LaMg2Ag2Ga2 (space group R-3m) by ML-r2SCAN meta-GGA -> density of states at the Fermi level with spin-orbit coupling 0.503 per eV per atom
Ba2TiSnPb (space group P-4) by ML-r²SCAN+rVV10 shifted to the HSE06 gap -> optical absorption edge at 10 μm⁻¹ (direct transitions only) 0.91 eV
NH4MnBr3 (space group P2_1/c) by ML-r²SCAN+U+rVV10 -> electron effective mass mn* (density of states) 1.26 mₑ
CsGa(SeO4)2 (space group C2) by ML-r²SCAN+rVV10 -> estimated min. direct gap 4.13 eV